Predictions of a model fitted to DFT (not simulated directly):

[ML-r2SCAN and HSE06] Ac3La3In2O12 [P-6]: static εr = 19.2
[ML-r2SCAN+rVV10] Pt2SiP2Se [Imm2]: static εr = 18.6